Every entry in this file is a machine-learned estimate of what the listed functional would return, not a calculated or measured result. Some random noise has been added.

The estimated r2SCAN data give the segregation energy (best interface site versus semiconductor bulk, negative values favour pile-up) for Zn at a site normally held by Si at the interface of Si(110) with an overlayer of Hf (hcp) (remark: an idealized interface) as -2.48 eV.
Estimated r2SCAN predicts the dopant segregation energy (best interface site relative to the semiconductor interior, negative if the interface is preferred) for the SrSi/SiGe(110) interface with an interstitial Pt atom (remark: an idealized interface) to be about -2.57 eV.
Method: estimated r2SCAN; property: segregation energy (energy change on moving the dopant from inside the semiconductor to its most stable interface site); structure: an extra Cu atom between lattice sites located at the Si(111)/Zr2Si boundary (remark: an idealized interface); value: -1.5 eV.
Checked the estimated r2SCAN dopant segregation energy (positive if the dopant prefers the semiconductor interior to every interface site) for Al occupying one Si site located at the Si(110)/ZrC boundary (remark: an idealized interface) and got -1.20 eV.
